Estimated by a model fitted to DFT

Compound  Functional  Remark  Work of separation [J/m²]
SiC2N4(100) [Pn-3m] with a Na(100) [Im-3m] overlayer  ML-predicted r²SCAN+rVV10  this method failed a lab check: work of separation  0.95
P4/mmm CuAu(110) on I41/amd TiO2(101)  ML-predicted r²SCAN+rVV10  this method failed a lab check: work of separation  0.81
BaMoO3(110) [Pm-3m] with a ZrRu(100) [Pm-3m] overlayer  ML-predicted r²SCAN+rVV10  -  2.83
Ta2Ni(110) [I4/mcm] with an AlB2(10-11) [P6/mmm] overlayer  ML-predicted r²SCAN+rVV10  -  4.77
Fm-3m YH2(111) on C2/m TaSb2(20-1)  ML-predicted r²SCAN+rVV10  -  1.63
I4/m CsAgO(110) on I41/amd YVO4(100)  ML-predicted r²SCAN+rVV10  -  0.44
MoN(10-10) [P63mc] with an YbPd(111) [Pm-3m] overlayer  ML-predicted r²SCAN+rVV10  -  2.71
SrHfO3(101) [Pnma] with an Au(100) [Fm-3m] overlayer  ML-predicted r²SCAN+rVV10  this method failed a lab check: work of separation  1.15
PbI2(0001) [P63mc] [4H polytype] with a HoRh(110) [Pm-3m] overlayer  ML-predicted r²SCAN+rVV10  this method failed a lab check: work of separation  0.96
SrN2O6(100) [Pa-3] with a SrZrN2(10-14) [R-3m] overlayer  ML-predicted r²SCAN+rVV10  -  0.6
Ge2ON2(110) [Cmc21] with an YAg(110) [Pm-3m] overlayer  ML-predicted r²SCAN+rVV10  this method failed a lab check: work of separation  3.22
Pm-3m TaIr3(100) on Im-3m Ta(111)  ML-predicted r²SCAN+rVV10  -  5.68